Approximate values: calculated results with some random noise added.

Estimated (4+/2+) charge transition level above the VBM for substitutional C on the O site neighboring substitutional Li on the Ga site in β-gallium oxide (remark: C_O–Li_Ga(+4) has rearranged away from the named sites) (approximate r2SCAN meta-GGA): 1.86 eV.
System: KNbO3/AgTaO3 on AgTaO3(001); functional: approximate dielectric-dependent hybrid+SOC; valence band lineup (KNbO3 measured from AgTaO3): -0.48 eV.
If approximate r2SCAN with HSE06 band edges is used for Er3Si5 on CdSe(0001) (remark: this method failed a lab check: a barrier's change between two contacts on one III–V crystal; this method failed a lab check: a barrier's change between two nitrides or other such compounds on Si or Ge; 4f levels left out), the resulting n-SBH is about 0.5 eV.
Approximate HSE06+SOC puts the conduction band lineup (In0.1875Ga0.8125Sb measured from InAs) for an InAs/InxGa1−xSb (x = 0.1875) heterostructure (substrate: InAs(001)) at 1.13 eV.
[approximate HSE06 hybrid DFT] The pair binding energy for neutral pair from neutral constituents (positive if bound) for substitutional O on the F site neighboring a H interstitial in fluorite calcium fluoride is 5.56 eV.
Approximate PBE0 predicts the metastable (5+/4+) charge transition level above the VBM for substitutional N on the O site in hafnium silicate (I4_1/amd) (remark: N_O(+5) may not be converged; the host may rearrange around N_O(+5)) to be about 1.13 eV.
With exchange and correlation described by approximate r2SCAN with HSE06 band edges, the p-SBH for largely disordered Zr3Ni on amorphous Al2O3 with 2 O/nm² between them (remark: a learned potential made the glass; doubtful) is 4.67 eV.
According to approximate HSE06 hybrid DFT, the metastable (1-/2-) charge transition level below the CBM for substitutional Si on the Zr site neighboring substitutional Y on the Zr site in m-zirconia equals about 0.54 eV.
The table lists the approximate HSE06 (Ansatz, unrelaxed) ΔSBH for electrons for Sb for Ge in the film (site 6, with 5 Ti, 1 Ge and 1 Si as neighbours) at a contact of amorphous Ti0.50(Si,Ge)0.50 on Si0.5Ge0.5, wide sample 4 as -0.12 eV.
Modelling the AlN/GaN(0001) heterojunction with an interfacial P_N defect (incorporated dose: 2.85x10^14 at/cm2) with approximate HSE06 hybrid DFT, one finds that the E_seg (relative to bulk AlN) is -1.38 eV.
Here the E_seg (relative to bulk In0.5Ga0.5P) for B substituting for Ga or In at the In0.5Ga0.5P/GaAs(001) interface (incorporated dose: 1.56x10^14 at/cm2) is given by approximate HSE06 hybrid DFT as 0.0 eV.
Approximate r2SCAN+rVV10 with HSE06 band edges n-SBH for Pb(001) on LaAlO3(10−14) (rhombohedral perovskite structure): 1.36 eV.
